{"formula": "Pm-3m PrCd(100) on P42/mbc PdSe(001)", "xc": "ML-r2SCAN+rVV10 with HSE06 band edges", "remark": "this method failed a lab check; 4f levels left out", "φ_Bn [eV]": 0.07}
{"formula": "As4In2MgRu6", "sg": "I4/m, No. 87", "case": "(100) surface", "xc": "ML-r2SCAN+rVV10", "E_surf [J/m^2]": 1.53}
{"formula": "LaNb", "sg": "P4/mmm, No. 123", "xc": "ML-r2SCAN+rVV10", "shear modulus [GPa]": 21.2}
{"formula": "orthorhombic LaRhO3(001) contacted by hexagonal V2AlC(10-10)", "xc": "ML-r2SCAN+rVV10 with HSE06 band edges", "remark": "this method failed a lab check", "φ_Bn [eV]": 0.80}
{"formula": "Mg4O19Ta6", "sg": "I23, No. 197", "xc": "ML-r2SCAN+rVV10", "effective mass (holes) [m_e]": 4.0}
{"formula": "Cs2F10IRb", "sg": "C2/c, No. 15", "case": "fluorine interstitial", "xc": "ML-HSE06", "remark": "further charges may be stable", "(1-/0) defect level above the top of the valence band [eV]": 2.26}
{"formula": "SrAu2Sn2", "sg": "I4mm", "xc": "ML-r²SCAN", "shear modulus [GPa]": 16.2}
{"formula": "InSBr (indium sulfide bromide)", "sg": "P21/c, No. 14", "xc": "ML-r2SCAN+rVV10", "lattice contribution to the thermal conductivity at 300 K (directional average, single isotope per element, r2SCAN + BTE) [W/m·K]": 0.83}